Predictions of a model fitted to DFT for real and hypothetical materials (not simulated directly):

Ag(111) on Mo2N(100) (anti-anatase structure) by ML-r²SCAN+rVV10 (remark: this method failed a lab check) => separation work 2.30 J/m^2
CuZn(110)–BaSO<sub>4</sub>(001) (baryte structure) interface by ML-r²SCAN+rVV10 (remark: this method failed a lab check) => separation work 0.41 J/m^2
CoAl(110)–GeO<sub>2</sub>(110) (rutile structure) interface by ML-r²SCAN+rVV10 (remark: this method failed a lab check) => separation work 1.58 J/m^2
Li(110) on MgB2(10−11) (aluminium diboride structure) by ML-r²SCAN+rVV10 (remark: this method failed a lab check) => separation work 1.77 J/m^2